rhombohedral Pa₃UO₈ (R3̄m), Vac_O⁰ center, O-rich; ML-r2SCAN meta-GGA; formation energy: 6.38 eV
tetragonal Ti₂PdSi₂ (P4/mbm), Vac_Pd⁰ center, Pd-rich; ML-r2SCAN meta-GGA; formation energy: 2.37 eV
BaSn2Te5 (Pccn), neutral Sn vacancy, Sn-rich; ML-r²SCAN+rVV10; formation energy: 1.47 eV
tetragonal LiPmSmCa (P4mm), Vac_Pm⁰ center, Pm-rich; ML-r2SCAN meta-GGA; formation energy: 1.36 eV
triclinic Y₂Fe₁₄Co₉Si₃Mo₃ (P1̄), Vac_Fe⁰ center, Fe-rich; ML-r2SCAN meta-GGA; formation energy: 1.60 eV
triclinic SnTa₂TeO₁₀ (P1), Vac_Te⁰ center, Te-rich; ML-r2SCAN meta-GGA; formation energy: 9.53 eV
orthorhombic ScNiGe (Pnma), Vac_Ge⁰ center, Ge-rich; ML-r2SCAN meta-GGA; formation energy: 3.34 eV
hexagonal NbVGaC (P6₃mc), Va_C⁰ center, C-rich; ML-r2SCAN meta-GGA; formation energy: 2.30 eV
Na3ScU2N6 (C2/m), neutral Sc vacancy, Sc-rich; ML-r2SCAN meta-GGA; formation energy: 9.53 eV
rhombohedral InTi₄Sb₅ (R3̄m), Vac_In⁰ center, In-rich; ML-r2SCAN meta-GGA; formation energy: 0.64 eV
Ag2MgSiSe3S (C2), neutral S vacancy, S-rich; ML-r2SCAN meta-GGA; formation energy: 2.60 eV
IrSi5P3 (P1), neutral Ir vacancy, Ir-rich; ML-r²SCAN+rVV10; formation energy: 5.01 eV
cubic Ti₃AlZn₁₅Ir (Pm3̄n), Vac_Ir⁰ center, Ir-rich; ML-r2SCAN meta-GGA; formation energy: 2.84 eV
rhombohedral Sc₅Hf₃As₈ (R3̄m), Vac_As⁰ center, As-rich; ML-r2SCAN meta-GGA; formation energy: 3.70 eV
BaTiSi3O9 (P-6c2), neutral Si vacancy, Si-rich; ML-r2SCAN meta-GGA; formation energy: 12.91 eV
tetragonal ZrGeO (P4/nmm), Vac_Ge⁰ center, Ge-rich; ML-r²SCAN+rVV10; formation energy: 0.75 eV
monoclinic Ag₂BeGeTe₂Se₂ (C2), Vac_Ag⁰ center, Ag-rich; ML-r2SCAN meta-GGA; formation energy: 0.33 eV
triclinic C₂H₇N₁₁ (P1̄), Vac_H⁰ center, H-rich; ML-r²SCAN+rVV10; formation energy: 1.80 eV
tetragonal PtGeF (P4₂/mmc), Vac_F⁰ center, F-rich; ML-r2SCAN meta-GGA; formation energy: 2.96 eV
cubic AgGa₂ (Fm3̄m), Vac_Ga⁰ center, Ga-rich; ML-r2SCAN meta-GGA; formation energy: 0.51 eV
LiCu2SbS4 (I-4), neutral S vacancy, S-rich; ML-r2SCAN meta-GGA; formation energy: 1.20 eV
tetragonal TiCuSi₂ (P4/nmm), Vac_Si⁰ center, Si-rich; ML-r2SCAN meta-GGA; formation energy: 1.86 eV
monoclinic La₃AuGa₃ (C2/m), Vac_Ga⁰ center, Ga-rich; ML-r2SCAN meta-GGA; formation energy: 1.60 eV
ZnHf4N3 (P63/mmc), neutral N vacancy, N-rich; ML-r2SCAN meta-GGA; formation energy: 3.60 eV